Surrogate-model predictions

ZnSe (space group F-43m), Si migration by the interstitial mechanism, zinc-blende, charge -2; estimated r2SCAN; migration barrier: 0.84 eV
Si, C on interstitial sites carrying total charge -2, diamond-cubic; ML-estimated HSE06; migration barrier: 0.74 eV
zinc-blende GaAs (space group F-43m), complex of a Si atom occupying a Ga site and substitutional Te on the As sublattice; ML-predicted HSE06 (remark: shallow levels aren't counted); +2/0 ionization level above the VBM: 1.22 eV
α-Al2O3, C on Al's site next to Re on Al's site; surrogate HSE06 (remark: shallow levels aren't counted); transition level above valence band (-3/-4): 7.16 eV
α-quartz SiO2, one S atom in place of a host O atom adjacent to an extra Cr atom between lattice sites; estimated HSE06; binding energy (positive if they attract) (Fermi level at mid-gap): 0.3 eV
InGaZnO4 (space group P2/m), As on O's site next to Mg on Ga's site, an ordered alloy; ML-predicted HSE06; binding energy (positive if they attract) (As_O(+5) + Mg_Ga(0) → As_O–Mg_Ga(+5)): 2.43 eV
Sc2O3, interstitial Pd atoms with charge 0, bixbyite; ML-predicted r2SCAN; energy barrier for diffusion (excluding formation): 0.93 eV
zinc-blende SiGe (space group F-43m), vacancy on the Ge site beside O at a Si site, an ordered alloy; ML-predicted HSE06 (remark: shallow levels aren't counted); ε(+1/0) − E_V: 0.13 eV
3C-SiC, substitutional N on the Si site and a single Cl atom replacing Si on neighbouring sites; ML-HSE06 (remark: shallow levels aren't counted); thermodynamic +2/+1 level above the valence band: 1.35 eV
cubic BN, Mo substituting for B paired with a Mn interstitial; estimated HSE06 (remark: shallow levels aren't counted); location of ε(+4/+3) above the valence band edge: 1.15 eV
anatase TiO2, substitutional Ni on the Ti sublattice next to a Si_Ti substitution; surrogate HSE06; stabilization energy of the pair in Ni_Ti(0) + Si_Ti(+1) → Ni_Ti–Si_Ti(+1): 0.45 eV
wurtzite ZnO, complex of a C atom occupying an O site and a Li_Zn substitution; estimated HSE06; binding energy (positive if they attract) (C_O(+1) + Li_Zn(-1) → C_O–Li_Zn(0)): 1.11 eV
hexagonal La2O3, nearest-neighbor pair of N in place of one O atom and In replacing a La atom; ML-predicted HSE06; energy gain upon In_La(0) + N_O(-1) → In_La–N_O(-1): 0.32 eV
2H-WSe2, phosphorus in place of one selenium atom paired with substitutional titanium on the tungsten sublattice; ML-predicted HSE06; binding energy of the complex formed via P_Se(0) + Ti_W(0) → P_Se–Ti_W(0): 0.2 eV
cubic ZnS, As on Zn's site next to Ga on S's site; surrogate HSE06 (remark: shallow levels aren't counted); E(0/-1) − E_VBM: 2.76 eV
monoclinic Ga2O3, Zr_Ga-Li_i complex; estimated HSE06; complex binding energy with E_F at the conduction band's bottom: -0.39 eV
polar orthorhombic HfO2, Ag on Hf's site next to Na on Hf's site; surrogate HSE06; binding energy for Ag_Hf(-1) + Na_Hf(-3) → Ag_Hf–Na_Hf(-4): 0.3 eV
rutile GeO2 (space group P42/mnm), N on O's site next to interstitial vanadium (V, which isn't a vacancy); ML-HSE06; E_b (positive if bound) for N_O⁰ + vanadium_i⁺³ → (N_O–vanadium_i)⁺³: 0.45 eV
Cu2O (space group Pn-3m), W_int, q = +6, cuprite; surrogate r2SCAN; activation energy for migration: 1.34 eV
monoclinic ZrO2 (space group P21/c), Sn on Zr's site next to interstitial O; ML-HSE06 (remark: shallow levels aren't counted); transition level above valence band (0/-2): 2.44 eV
diamond, Be-on-C substitution paired with a single F interstitial at nearest-neighbour distance; estimated HSE06 (remark: shallow levels aren't counted); transition level for -2/-3 relative to the VBM: 4.47 eV
rock-salt MgO, Ge_Mg-Te_O pair; ML-estimated HSE06 (remark: shallow levels aren't counted); position of the 0/-1 level above the VBM: 5.92 eV
β-Si3N4 (space group P63/m), one P atom in place of a host Si atom in the first coordination shell of the Ga_N substitutional defect; ML-predicted HSE06; defect-pair binding energy for Ga_N(+2) + P_Si(+1) → Ga_N–P_Si(+3): -0.07 eV
germanium, complex of the Ni interstitial and a single Ge interstitial at nearest-neighbour separation; ML-HSE06; fixed-charge binding energy for Ge_i(0) + Ni_i(0) → Ge_i–Ni_i(0): 0.55 eV
2H-MoS2 (space group P63/mmc), Nb_Mo-Si_Mo pair; surrogate HSE06; defect-pair binding energy for Nb_Mo(-1) + Si_Mo(-2) → Nb_Mo–Si_Mo(-3): -0.86 eV
tetragonal rutile SnO2, nearest-neighbor pair of W substituting for Sn and N on the O site; estimated HSE06; binding energy (attraction positive) for N_O(+5) + W_Sn(+2) → N_O–W_Sn(+7): -2.32 eV
HfZrO4 (space group Pc), Mn interstitial in the 0 charge state, ordered ferroelectric; ML-estimated r2SCAN; hopping barrier for long-range diffusion: 1.85 eV
wurtzite GaN, one Y atom in place of a host Ga atom directly beside an interstitial Be atom; surrogate HSE06; binding energy in the neutral charge state: 0.37 eV
wurtzite AlN, empty Al lattice site immediately neighbouring an extra N atom between lattice sites; surrogate HSE06; binding energy of the pair in charge state 0: 4.18 eV
HfSiO4 (space group I41/amd), Re replacing a Si atom next to Zn in place of one Si atom; ML-estimated HSE06; binding energy (positive if they attract) (Fermi level at mid-gap): 0.76 eV
CuAu-I ordered InGaAs2, complex of substitutional C on the As site and the Na-on-Ga substitution at nearest-neighbour separation, an ordered alloy; ML-estimated HSE06; binding energy for all-neutral constituents: 0.56 eV
zinc-blende CdTe, +2 state of Mo interstitial; surrogate r2SCAN; kinetic barrier to long-range diffusion: 0.85 eV